Approximate values: calculated results with some random noise added.

We report the approximate r²SCAN segregation energy from bulk Si for the Si0.5Ge0.5/Si(001) heterostructure with an interfacial Ge or Si atom replaced by Te (0.84·10¹⁴ at./cm²) (remark: the alloy is an ordered stand-in) as about 0.0 eV.
We consider the 2D heterostructure WSi2N4/MoTeSe, for which the approximate r2SCAN+rVV10 with HSE06 band edges conduction band offset ΔEc (positive if lower in MoTeSe) is 1.01 eV.
Question: For Li migration by the interstitial mechanism in LaAlO3 (R-3c, rhombohedral, charge +1), what is the E_mig for 3D diffusion in approximate HSE06? Answer: about 1.0 eV.
The Eb ((Al_Zn-Al_Zn) (q = +2) from Al_Zn (q = +1) + Al_Zn (q = +1), energy cost of separating the pair) for aluminum incorporated on the zinc sublattice paired with aluminum incorporated on the zinc sublattice (Al_Zn–Al_Zn) in InGaZnO4 (P2/m, modeled as an ordered alloy), according to approximate PBE0, is about 0.0 eV.
For a system consisting of Li in an interfacial interstitial site of the Si0.5Ge0.5/Si(110) heterostructure (0.6·10¹⁴ at./cm²) (remark: the alloy is an ordered stand-in), the approximate r²SCAN segregation energy from bulk Si is -0.08 eV.
With approximate r²SCAN, the Eb ((S_O-V_O) (q = -1) from S_O (q = 0) + V_O (q = -1), energy cost of separating the pair) for sulfur incorporated on the oxygen sublattice paired with a missing oxygen atom (S_O–V_O) in α-quartz SiO2 is about 0.8 eV.
The approximate r2SCAN (VASP, relaxed) data give the segregation energy ΔE_seg vs. bulk for silicon contacted by amorphous Ni0.50Si0.50 (sample 4) with Sb in place of Si at site 3 of plane 4 (4 neighboring Si atoms) as about -0.7 eV.
[approximate r²SCAN] The migration energy barrier E_mig (for transport at least along [2 1 0]) for the germanium–vacancy pair moving on the silicon sublattice in 4H-SiC (q = 0, unpaired electrons: 2) is 4.45 eV.
What does approximate r²SCAN give for the activation barrier for 3D migration (upper bound) of Sn_i migration in 4H-SiC (q = 0) (remark: r2SCAN's barrier changed by +0.55 eV from the smaller supercell to the larger, so it may not be converged in the cell's size)? 2.96 eV.
[approximate r²SCAN] The W_sep (unrelaxed) for largely disordered Tl3Ru on amorphous Al2O3 (remark: a learned potential made the glass) is about 0.5 J m⁻².
Here the valence band offset ΔEv (positive if lower in MgSe) for the interface of Cd0.6875Mg0.3125S0.75Se0.25 with MgSe (substrate: InP(001)) is given by approximate HSE06 + spin-orbit coupling as -0.01 eV.
With the approximate HSE06 functional, the transition level ε(0/2-) measured from the VBM for phosphorus incorporated on the silicon sublattice paired with a hydrogen interstitial (P_Si–H_i) in sinoite (Si2N2O) works out to about 5.31 eV.
The transition level ε(0/2-) measured down from the CBM obtained with approximate HSE06 for silicon incorporated on the hafnium sublattice paired with silicon incorporated on the hafnium sublattice (Si_Hf–Si_Hf) in HfZrO4 (Pc, modeled as an ordered alloy) (remark: some electrons of Si_Hf–Si_Hf(-2) may be the host's own) is about 0.65 eV.
At the approximate r²SCAN level, the lowest energy found relative to the nearest-neighbour configuration for defects 4.0 Å apart in charge state -3 for carbon incorporated on the oxygen sublattice paired with yttrium incorporated on the hafnium sublattice (C_O–Y_Hf) in HfO2 (Pca2_1) is -0.2 eV.
The activation barrier for 3D migration (upper bound) that approximate r²SCAN assigns to W_i migration in polar orthorhombic HfO2 (q = +6) is 3.25 eV.
